Estimated by a model fitted to DFT

| formula | space group | system | method | remark | transition level above valence band (-1/-2) [eV] |
|---|---|---|---|---|---|
| monoclinic hafnium oxide | #14 | V$_\text{O}$–Cu$_\text{i}$ center | ML-predicted hybrid DFT (HSE06) | shallow levels aren't counted | 5.39 |